Formula & Symmetry & System & Theory & Remark & Result \\
\hline
Ca₂MgIn₂ & P4/mbm, No. 127 & - & ML-DFT (r2SCAN) & - & plasma frequency 4.29 eV \\
Fr2NaMoCl6 & Fm-3m & - & ML-r2SCAN+U & - & formation energy -1.92 eV per atom \\
La₂Ag₃InSn₄ & P4̄m2, No. 115 & - & ML-DFT (r2SCAN) & - & bulk modulus 68 GPa \\
CaPd₉Zn₄ & P2, No. 3 & - & ML-DFT (r2SCAN) & - & phonon-limited resistivity at 300 K 15.3 μΩ cm \\
YNi₄Zn & F4̄3m, No. 216 & - & ML-DFT (r2SCAN) & - & phonon-limited resistivity at 300 K 18.5 μΩ cm \\
amorphous Si60Nb26Hf14 oxide & - & - & ML-r2SCAN+rVV10 & a learned potential made the glass & density 3.54 g/cm³ \\
CrFe₂Ge₂IrO₁₀ & C2/c, No. 15 & - & ML-r2SCAN+rVV10 & - & shear modulus 70 GPa \\
NbB₃Mo₉W₂C₉ & P3̄, No. 147 & - & ML-DFT (r2SCAN) & - & estimated band gap 0.00 eV \\
Be2SnSiAs4 & I-4 & Sn on Be's site & ML-hybrid DFT (HSE06) & further charges may be stable & transition level above valence band (+1/0) 1.34 eV \\
Ti₄Co₃SnC₁₅ & Pmn2₁, No. 31 & (230) facet & ML-DFT (r2SCAN) & - & adsorption energy of CO by r2SCAN -1.48 eV \\
CsTl₄Al₅Ge₅O₂₀ & P4̄, No. 81 & - & ML-hybrid DFT (HSE06) & - & electronic permittivity 2.85 \\
B₆C₃N₂ & R3̄m, No. 166 & nitrogen self-interstitial (Nᵢ), in the growth regime where the defect forms most readily & ML-r2SCAN with HSE06 band edges & further charges may be stable & formation energy with Fermi level in mid gap 5.36 eV \\
amorphous Te-Se-Si (12 at.% Se and 2 at.% Si, balance Te) & - & - & ML-r2SCAN+rVV10 & a learned potential made the glass & formation energy 0.11 eV/atom \\
NbCrO3F & Cc & - & ML-r2SCAN+U & - & bulk modulus 148 GPa \\
amorphous Fe67Ta20B6Si7 & - & - & ML-DFT (r2SCAN) & a learned potential made the glass; the modulus is about 15% above a fully relaxed glass's & Young's modulus 158 GPa \\
Li₄RhZnH₄ & P6₃/mmc, No. 194 & - & ML-DFT (r2SCAN) & - & shear modulus 33.8 GPa \\
NaLa₂FeO₆ & P2₁/c, No. 14 & neutral oxygen vacancy (V_{O}), O-rich conditions & ML-r2SCAN+rVV10 & - & formation energy 2.66 eV \\
Ca₂NbNi₃Mo₂O₁₂ & P1, No. 1 & - & ML-r2SCAN+U & - & formation energy -2.25 eV per atom \\
SnGeTeSe & P31m, No. 157 & - & ML-r2SCAN+rVV10 & - & bulk modulus 30.2 GPa \\
Ti₅Si₃Sn₃Mo₅P₂ & Im3̄, No. 204 & - & ML-DFT (r2SCAN) & - & plasma frequency 2.09 eV \\
LaLuO3 & P21/m & O vacancy, in the growth that favours it most & ML-r2SCAN with HSE06 band edges & further charges may be stable & formation energy with Fermi level in mid gap -1.52 eV \\
Co₃₃Ga₇ & P1, No. 1 & (211̄) facet & ML-DFT (r2SCAN) & - & surface energy 2.07 J/m² \\
antiperovskite Fe₃CuN & - & - & ML-DFT (r2SCAN) & - & shear modulus 74 GPa \\
YbCdAg & P6̄2m, No. 189 & - & ML-DFT (r2SCAN) & - & shear modulus 20.1 GPa \\